These notes report only estimates from a machine-learned model of what the named methods would give, not calculations or measurements. Some random noise has been added.

According to ML-r2SCAN, the best-site segregation energy for the Lu/SiGe(001) interface with interstitial Nb (remark: an idealized interface) equals about -1.4 eV.
When the Cr_i defect in the interfacial region of Sc3Si5 (AlB2 type with ordered vacancies)/Si(001) (remark: an idealized interface) is treated with ML-r2SCAN, the segregation energy per atom (most stable interface position minus a position inside the semiconductor) is -1.8 eV.
If you need the interfacial segregation energy for an extra Ti atom between lattice sites at the Si(001) face beneath a layer of amorphous TaYO4 (remark: an idealized interface; a learned potential made the glass), ML-r2SCAN gives about -0.4 eV.
Checked the ML-r2SCAN segregation energy (dopant energy at the best interface site minus that inside the semiconductor) for an extra Pt atom between lattice sites at the plane of contact between WSi2 and Ge(110) (remark: an idealized interface) and got about -3.2 eV.
